Formula	Space group	Functional	Static dielectric constant κ
Ba4 Hg2 Te8 V1	P6_3/mmc	ML-HSE06+D3	16.5
Ag1 O2 Sr1	C2/m	ML-r2SCAN+U	15.0
K3SnSe3	C2/m	ML-r2SCAN and r2SCAN+rVV10	8.5
B1 Li1 O2	P2_1	ML-r2SCAN meta-GGA	5.68